# Properties predicted by machine learning for possibly hypothetical materials (not first-principles results)

The (201) surface of La8Al2Ga2SeS (P-42m) was studied in ML-r2SCAN, where its surface energy per unit area equals 0.85 J/m².
Within ML-HSE06+SOC, In0.5Ga0.5As0.9375Sb0.0625/MgSe on In0.4375Al0.5625As(001) (remark: this method failed a lab check) is found to have a conduction band offset E$_{c}$(MgSe) − E$_{c}$(In$_{0.5}$Ga$_{0.5}$As$_{0.9375}$Sb$_{0.0625}$) of 0.99 eV.
Within ML-r2SCAN+rVV10, the NiAl(110)/LiNbO$_{3}$(11−20) interface (remark: this method failed a lab check) is found to have a work of separation W$_{sep}$ of 1.09 J/m².
an As$_{2}$Te$_{3}$(001)/BaGeO$_{3}$(001) stack was studied in ML-r2SCAN+rVV10 with HSE06 band edges, where its valence band offset E$_{v}$(As$_{2}$Te$_{3}$) − E$_{v}$(BaGeO$_{3}$) equals 2.82 eV.